ML estimates for real and hypothetical materials.

Calculations on MgCa2Si5GeO15 [P21/c] with ML-DFT-HSE06 yield an estimated band gap of 6.49 eV.
With ML-DFT-HSE06, we obtain for Ga2Zn2S3 [I41/amd] an estimated band gap of 0.51 eV.
Calculations on GaSrGeO4 [P-1] with ML-DFT-HSE06 yield an estimated band gap of 4.35 eV.
Calculations on GaKSiO4 [P31c] with ML-DD-RSH-CAM yield an estimated band gap of 8.67 eV.
With ML-DFT-HSE06, we obtain for SnV4Te8 [F-43m] an estimated band gap of 0.00 eV.
Calculations on MgMnO5P [Cc] with ML-DFT-HSE06 yield an estimated band gap of 2.90 eV.
With ML-DFT-HSE06, we obtain for PtAs2O7 [P-1] an estimated band gap of 3.03 eV.
With ML-DFT-HSE06, we obtain for K2CsTeF [Pna21] an estimated band gap of 3.19 eV.
Calculations on Nb2BeO6 [C2] with ML-DFT-HSE06 yield an estimated band gap of 4.44 eV.
Calculations on Ge7Pb3Se17 [Fdd2] with ML-DFT-HSE06 yield an estimated band gap of 2.28 eV.
Calculations on Zn12Ti11ZrI35F [P1] with ML-DFT-HSE06 yield an estimated band gap of 1.44 eV.
Calculations on Zr2AlSbO8 [I-4] with ML-DFT-HSE06 yield an estimated band gap of 4.95 eV.